Estimated by a model fitted to DFT

compound; space group; case; method; result
α-Al2O3; R-3c; C on O's site next to interstitial O; ML-estimated HSE; E_bind (> 0 is attractive) for neutral defects 3.3 eV
monoclinic HfO2; P21/c; vacancy of O next to interstitial Ni; ML-predicted HSE; E_bind (> 0 is attractive) for Fermi level at the host's own trapped hole's level -1.52 eV